Approximate values: calculated results with some random noise added.

Approximate DFT-r2SCAN | the NbNi/a-SiO₂ interface (remark: a learned potential made the glass) | unrelaxed work of separation | 1.0 J/m²
Applied to the (Kᵢ–Al(Si)) defect complex in quartz (SiO₂) (P3₂21, no. 154) (remark: the host may rearrange around Al_Si–K_i(-2); some electrons of Al_Si–K_i(-2) may be the host's own; the host may rearrange around K_i(-1)), approximate DFT-HSE06 gives the binding energy (positive if they attract) (Al_Si(-1) + K_i(-1) → Al_Si–K_i(-2)) as 0.14 eV.
The entry for monolayer HfS₃ stacked on monolayer WSi₂N₄ (remark: this method failed a lab check: barrier for holes) records the approximate r2SCAN+rVV10 with HSE06 band edges hole barrier from the lower sheet into the upper as about 0.88 eV.
Note on the chromium–vacancy pair moving on the aluminum sublattice in fcc Al (remark: The lowest form has the vacancy as far from the guest as the definition allows, so they may repel, and be kept together only by the definition): activation energy of diffusion with approximate DFT-r2SCAN is about 1.9 eV.
Question: For Mo Σ11(113) GB + S_i (site 3) + Mo vacancy (loose site), what is the segregation energy per defect in approximate DFT-r2SCAN? Answer: about -0.86 eV.
Property: electron barrier from the first layer into the second; system: the interface of MgS₁₋ₓSeₓ (x = 0.8125) with InP on InP(110) (remark: this method failed a lab check: barrier for electrons); approximate HSE06 with spin–orbit coupling value: -0.7 eV.
According to approximate DFT-HSE06, the partition energy (inside Si less inside Si0.75Ge0.25) for F_i at the Si/Si₀.₇₅Ge₀.₂₅(001) heterointerface (1.66×10¹⁴ per cm²) (remark: the alloy is an ordered stand-in) equals 0.02 eV.
The approximate r2SCAN+rVV10 with HSE06 band edges value of the conduction offset (film less substrate) for R-3c FeBO3(10-14) on P312 SrGeTeO6(11-22) is about -0.5 eV.
Estimated hole barrier for the CoTl/a-Al₂O₃ interface (remark: a learned potential made the glass; doubtful) (approximate r2SCAN with HSE06 band edges): 4.68 eV.
In the case of Pnma Ir₂Si (001) on an I-42d AgGaS₂ (110) substrate (remark: this method failed a lab check: a barrier's change between two metals on one substrate), the hole barrier from approximate r2SCAN+rVV10 with HSE06 band edges is 1.43 eV.
Evaluating the conduction offset (film less substrate) for Fd-3m C (100) on top of Fddd RuGa₂ (010) with approximate r2SCAN+rVV10 with HSE06 band edges gives 3.4 eV.
